Surrogate-model predictions

| Crystal | Theory | Remark | Result |
|---|---|---|---|
| P6/mmm ThNi2(10-10) on Pm-3m ScRh3(100) | ML-predicted r²SCAN+rVV10 | - | interface separation energy 5.11 J/m² |
| film of tetragonal Mo3B2 (201) on cubic NbO (100) | ML-predicted r²SCAN+rVV10 | - | interface separation energy 4.29 J/m² |
| film of cubic ScAs (100) on cubic ZnS (110) | ML-predicted r²SCAN+rVV10 | this method failed a lab check: work of separation | interface separation energy 0.4 J/m² |
| film of trigonal Sc2C (01-11) on orthorhombic LiC (101) | ML-predicted r²SCAN+rVV10 | this method failed a lab check: work of separation | interface separation energy 1.46 J/m² |
| film of tetragonal ZrAl3 (001) on rutile-type CoF2 (110) | ML-predicted r²SCAN+rVV10 | this method failed a lab check: work of separation | interface separation energy 1.37 J/m² |
| film of monoclinic Pt3Si (10-1) on rhombohedral LaAlO3 (10-14) | ML-predicted r²SCAN+rVV10 | this method failed a lab check: work of separation | interface separation energy 1.93 J/m² |
| Ti(0001) on YSi(010) (CrB structure) | ML-predicted r²SCAN+rVV10 | this method has passed no lab check, and failed one on pairs that react | work of interfacial separation per unit area 2.46 J/m² |
| Fm-3m Li2O(111) on P42/mnm SnO2(100) | ML-predicted r²SCAN+rVV10 | - | interface separation energy 0.59 J/m² |
| film of face-centered cubic Al (100) on tetragonal BaTe3 (001) | ML-predicted r²SCAN+rVV10 | this method failed a lab check: work of separation | interface separation energy 0.99 J/m² |
| film of hexagonal LaCu2 (10-11) on 4H-CdBr2 (0001) [4H polytype] | ML-predicted r²SCAN+rVV10 | this method failed a lab check: work of separation | interface separation energy 0.5 J/m² |
| film of tetragonal Mo2N (101) on face-centered cubic Pb (100) | ML-predicted r²SCAN+rVV10 | - | interface separation energy 2.48 J/m² |
| film of tetragonal Cu2CdGeSe4 (001) on tetragonal Ba2ZrO4 (001) | ML-predicted r²SCAN+rVV10 | - | interface separation energy 0.76 J/m² |
| film of cubic Cu3Au (100) on cubic CoGa (110) | ML-predicted r²SCAN+rVV10 | - | interface separation energy 3.28 J/m² |
| film of cubic FeRh (111) on face-centered cubic Pb (100) | ML-predicted r²SCAN+rVV10 | - | interface separation energy 2.37 J/m² |
| Au (111)–BaO (110) (rock salt type) interface | ML-predicted r²SCAN+rVV10 | this method failed a lab check: a work of adhesion's change between two substrates | work of interfacial separation per unit area 0.85 J/m² |
| film of fcc Cu (111) on hexagonal Zr (10-10) | ML-predicted r²SCAN+rVV10 | - | interface separation energy 3.51 J/m² |
| film of cubic FeCo (110) on hexagonal PdTe (10-10) | ML-predicted r²SCAN+rVV10 | - | interface separation energy 2.16 J/m² |
| film of cubic CaS (100) on orthorhombic SrCaSi (001) | ML-predicted r²SCAN+rVV10 | - | interface separation energy 0.69 J/m² |
| film of FeSi-type PdGa (100) on tetragonal Ti5Te4 (100) | ML-predicted r²SCAN+rVV10 | - | interface separation energy 0.89 J/m² |
| film of cubic CsCl (100) on cubic PtP2 (100) | ML-predicted r²SCAN+rVV10 | - | interface separation energy 0.6 J/m² |
| film of cubic Laves phase NdMg2 (100) on cubic KMgF3 (100) | ML-predicted r²SCAN+rVV10 | this method failed a lab check: work of separation | interface separation energy 0.82 J/m² |
| P63/mmc K3As(0001) on Fm-3m MgO(100) | ML-predicted r²SCAN+rVV10 | - | interface separation energy 0.26 J/m² |
| film of δ-TaNi3 (010) on fcc Cu (111) | ML-predicted r²SCAN+rVV10 | - | interface separation energy 3.84 J/m² |
| film of tetragonal CoPt (001) on cubic ScPt3 (100) | ML-predicted r²SCAN+rVV10 | - | interface separation energy 4.05 J/m² |
| film of orthorhombic ScSi (111) on delafossite PtCoO2 (01-12) | ML-predicted r²SCAN+rVV10 | - | interface separation energy 3.02 J/m² |
| film of cubic PbTe (100) on orthorhombic Rb2PtS2 (001) | ML-predicted r²SCAN+rVV10 | - | interface separation energy 0.34 J/m² |
| film of monoclinic TaAs2 (20-1) on A15 W (110) | ML-predicted r²SCAN+rVV10 | - | interface separation energy 3.58 J/m² |
| film of β-Co (100) on face-centered cubic Au (111) | ML-predicted r²SCAN+rVV10 | - | interface separation energy 3.29 J/m² |
| film of cubic Laves phase LuIr2 (110) on orthorhombic Ru2Si (010) | ML-predicted r²SCAN+rVV10 | - | interface separation energy 4.57 J/m² |
| film of tetragonal Rb2HgO2 (110) on cubic Si (110) | ML-predicted r²SCAN+rVV10 | - | interface separation energy 1.77 J/m² |
| film of hexagonal NbN (10-10) on D0a Cu3Al (100) | ML-predicted r²SCAN+rVV10 | - | interface separation energy 2.15 J/m² |
| film of cubic AuZn (110) on A15 Nb3Au (100) | ML-predicted r²SCAN+rVV10 | - | interface separation energy 3.33 J/m² |